Task: estimate the ML-r2SCAN result for Pd5Ag7 in C2/m.
Answer: 550 nm reflectance 56.4 %